Machine-learning estimates, not calculations

When the P_Ge-Cr_i pair in zinc-blende SiGe (an ordered alloy) is calculated with ML-predicted HSE06, the neutral-state association energy is 0.4 eV.
When Ag in place of one Si atom paired with Pd on the Si site in diamond cubic Si in Fd-3m is calculated with estimated HSE06, the neutral-state association energy is 1.58 eV.
We ran ML-estimated HSE06 on the K_i defect next to P on the C sublattice in cubic diamond (C) and found that its fixed-charge binding energy (q = +1) is 0.08 eV.
When one Li atom in place of a host Si atom immediately neighbouring the P-on-Si substitution in beta-Si3N4 is calculated with ML-HSE06 (remark: shallow levels aren't counted), the transition level above valence band (-1/-2) is 2 eV.
We ran ML-HSE06 on the Li_Al-H_i pair in α-Al2O3 in R-3c and found that its binding energy (positive if they attract) (Fermi level at the conduction band's bottom) is -0.65 eV.
When a complex of an interstitial Cu atom and one Cu atom in an interstitial position at nearest-neighbour separation in wurtzite BeO is calculated with estimated HSE06, the reaction energy gain for Cu_i(+1) + Cu_i(+2) → Cu_i–Cu_i(+3) is -0.98 eV.
We ran surrogate HSE06 on one Zr atom in place of a host Al atom and Mo on the Al sublattice side by side in wurtzite AlN in P63mc and found that its stabilization energy of the pair in Mo_Al(-1) + Zr_Al(0) → Mo_Al–Zr_Al(-1) is 1.23 eV.
We ran ML-estimated HSE06 on a complex of a Cr_i interstitial and an extra, interstitial Na atom in bulk 2H-WS2 (remark: shallow levels aren't counted) and found that its +3/+2 ionization level above the VBM is 0.21 eV.
We ran ML-predicted r2SCAN on the +1 state of interstitial Pd in BN (zinc-blende) and found that its kinetic barrier to long-range diffusion is 1.16 eV.
When a complex of Cu substituting for Zr and the Si_Zr substitutional defect at nearest-neighbour separation in monoclinic ZrO2 is calculated with ML-HSE06, the binding energy in the neutral charge state is 1.01 eV.
When a nearest-neighbor pair of a Sn atom occupying a Si site and Sn substituting for Si in α-quartz SiO2 is calculated with ML-estimated HSE06 (remark: shallow levels aren't counted), the transition level above valence band (0/-1) is 5.94 eV.
When Li on Ga's site next to interstitial N in monoclinic Ga2O3 is calculated with ML-estimated HSE06 (remark: shallow levels aren't counted), the (+1/0) level measured from the valence band maximum is 1.46 eV.
We ran ML-HSE06 on one I atom in place of a host Si atom next to the Si_C substitutional defect in 4H-SiC (remark: shallow levels aren't counted) and found that its energy of the +3/+2 transition above the valence band top is 1.06 eV.
We ran estimated r2SCAN on Cl(i) in charge state +3 in hexagonal La2O3 and found that its kinetic barrier to long-range diffusion is 1.57 eV.
When a Si_Ge substitution next to a copper atom at an interstitial site in alpha-quartz GeO2 is calculated with ML-estimated HSE06 (remark: shallow levels aren't counted), the (+2/+1) level measured from the valence band maximum is 1.27 eV.
We ran ML-r2SCAN on Bi interstitial in the +1 charge state in Y3Al5O12 in Ia-3d (garnet) and found that its long-range migration barrier is 0.98 eV.
When a single Y atom replacing Hf and substitutional Se on the O site on neighbouring sites in polar orthorhombic HfO2 is calculated with ML-estimated HSE06, the binding energy at E_F = mid-gap is 0.09 eV.
When a nearest-neighbor pair of a Na_Ga substitution and Mn substituting for Ga in ZB GaAs is calculated with ML-HSE06, the binding energy of the 0 complex is 0.55 eV.
We ran surrogate HSE06 on a complex of Zr occupying one Zn site and Cd substituting for Zn at nearest-neighbour separation in wurtzite ZnO in P63mc and found that its binding energy with the Fermi level at the conduction band's bottom is 0.12 eV.
We ran estimated HSE06 on Na on Sn's site next to interstitial Be in alpha-SnO and found that its binding energy (positive if they attract) (Na_Sn(-1) + Be_i(+2) → Na_Sn–Be_i(+1)) is 0.9 eV.
When As substituting for Mg paired with Be on the Mg site in periclase (MgO) is calculated with ML-predicted HSE06 (remark: shallow levels aren't counted), the -1/-2 ionization level above the VBM is 6.14 eV.
When interstitially diffusing S carrying total charge -2 in WSe2 (bulk 2H) is calculated with ML-predicted r2SCAN, the rate-limiting migration barrier is 1.46 eV.
We ran ML-estimated HSE06 on Zn substituting for La beside substitutional C on the O sublattice in rhombohedral LaAlO3 and found that its binding energy (positive if they attract) (C_O(-2) + Zn_La(-1) → C_O–Zn_La(-3)) is 0.47 eV.
When Lu on interstitial sites, q = +3 in InP (zinc-blende) is calculated with ML-estimated r2SCAN, the energy barrier for diffusion (excluding formation) is 1.68 eV.